Surrogate-model predictions

At the estimated r²SCAN+rVV10 level, VIr3(100) on FePt(100) shows a W_sep of 5.6 J m⁻². According to estimated r²SCAN+rVV10, TiSb2(112) on MgF2(101) (remark: this method failed a lab check: work of separation) has a W_sep of 0.61 J m⁻². At the estimated r²SCAN+rVV10 level, HoAs(100) on Ba3P4(110) (remark: this method failed a lab check: work of separation) shows a W_sep of 0.64 J m⁻². At the estimated r²SCAN+rVV10 level, Nb3Sn(110) on hexagonal Co(10-10) shows a W_sep of 4.19 J m⁻². According to estimated r²SCAN+rVV10, MgPd(110) on NaO(10-10) (remark: this method failed a lab check: work of separation) has a W_sep of 1.34 J m⁻². At the estimated r²SCAN+rVV10 level, Ag(110) on KErS2(0001) (remark: this method failed a lab check: work of separation) shows a W_sep of 0.33 J m⁻². According to estimated r²SCAN+rVV10, Zr3Te(110) on HfRu(110) has a W_sep of 3.71 J m⁻². According to estimated r²SCAN+rVV10, LaN(100) on SeO2(100) has a W_sep of 0.96 J m⁻². At the estimated r²SCAN+rVV10 level, TaP(001) on TiC(100) shows a W_sep of 3.63 J m⁻². According to estimated r²SCAN+rVV10, Cr3C2(101) on ErSb(100) has a W_sep of 2.44 J m⁻². At the estimated r²SCAN+rVV10 level, Os(0001) on top of B-terminated ScB2(11−21) (remark: this method has passed no lab check, and failed one on pairs that react) shows a W_sep of 4.94 J m⁻². At the estimated r²SCAN+rVV10 level, Ni3S2(10-11) on Y2C3(100) shows a W_sep of 2.23 J m⁻². According to estimated r²SCAN+rVV10, CrO2(110) on TiO2(100) [P4_2/mnm] (remark: this method failed a lab check: work of separation) has a W_sep of 0.66 J m⁻². At the estimated r²SCAN+rVV10 level, Cu3NbSe4(100) on Cu2CdGeSe4(001) shows a W_sep of 0.82 J m⁻². According to estimated r²SCAN+rVV10, NaN3(01-12) on BaO2(001) has a W_sep of 0.38 J m⁻². At the estimated r²SCAN+rVV10 level, β-Co(110) on Hf(0001) shows a W_sep of 4.69 J m⁻². According to estimated r²SCAN+rVV10, Ta2GaC(0001) on YCuS2(100) (remark: this method failed a lab check: work of separation) has a W_sep of 2.15 J m⁻². At the estimated r²SCAN+rVV10 level, R-3m Th3N4(0001) on R3m Ga3PO7(11-20) shows a W_sep of 2.15 J m⁻². According to estimated r²SCAN+rVV10, YB4(100) on Pr2O2S(0001) (remark: this method failed a lab check: work of separation) has a W_sep of 1.77 J m⁻². According to estimated r²SCAN+rVV10, hexagonal NbN(10-11) on SrSn2As2(0001) has a W_sep of 1.64 J m⁻². At the estimated r²SCAN+rVV10 level, Ti2N(111) on ErMg(100) shows a W_sep of 2.88 J m⁻². At the estimated r²SCAN+rVV10 level, P4/mmm MnPt(101) on Fd-3m ZrW2(111) shows a W_sep of 4.56 J m⁻². At the estimated r²SCAN+rVV10 level, MoSi2(001) on PbF4(001) (remark: this method failed a lab check: work of separation) shows a W_sep of 3.38 J m⁻². According to estimated r²SCAN+rVV10, I4/mmm In(101) on Pm-3m ErMg(111) has a W_sep of 2.39 J m⁻².